1. GaAs/Hg₀.₂₅Zn₀.₅Cd₀.₂₅S (substrate: InP(110)): ML-HSE06 with spin–orbit coupling (remark: this method failed a lab check) conduction band offset (Hg₀.₂₅Zn₀.₅Cd₀.₂₅S relative to GaAs) -0.14 eV
2. ZrNiRuZn (space group Pmmm), neutral V_Zn, under zinc-rich conditions: ML-r2SCAN meta-GGA formation enthalpy 1.99 eV
3. CaCO3 (space group P63/mmc): ML-r2SCAN meta-GGA effective hole mass 1.39 m0
4. AlGa₇B₃Rh₂₁N₃₂ (space group C2/c), N_Ga: ML-r²SCAN with HSE06 band edges (remark: further charges may be stable) (+1/0) thermodynamic transition level above the valence band edge 0.66 eV